Estimates for ideal, clean interfaces

1. Fm3̄m TiC (100) with a P6₃/mmc Ti (0001) overlayer: estimated r²SCAN+rVV10 work of separation 4 J/m²
2. I41/amd Mo2N(001) on Fm-3m HfO2(111): estimated r²SCAN+rVV10 (remark: this method failed a lab check: work of separation) work of separation 1.9 J/m²
3. I-42d AgGaTe2(110) on I-42d AgAlTe2(110): estimated r²SCAN+rVV10 work of separation 0.8 J/m²
4. Fd3̄m LiGa (111) with a P6₃/mmc C (0001) overlayer: estimated r²SCAN+rVV10 work of separation 0.5 J/m²